Estimates from a network trained on simulations for known or invented materials

compound & space group & case & method & DFT-RPBE adsorption energy E_ads of O [eV] \\
\hline
FeRu5Si2 & P-3c1 & (10-10) surface & ML-RPBE & -0.17 \\